Crystal  Functional  Remark  Electron injection barrier [eV]
Pt₅Ga₃/CdTe(001) Schottky junction  ML-r2SCAN with HSE06 band edges  this method failed a lab check  0.42
La₃Se₄/AlN(101̄0) Schottky junction  ML-r2SCAN with HSE06 band edges  this method failed a lab check  2.17